C12H14CdF3O2 [P-1, No. 2]
functional: ML-r²SCAN + spin-orbit coupling
spin splitting of the conduction band: 0.0 meV

Ca3Ba2Ge10As10 [R-3m, No. 166]
functional: ML-r²SCAN+rVV10
solar absorptance of an opaque sample: 58.2 %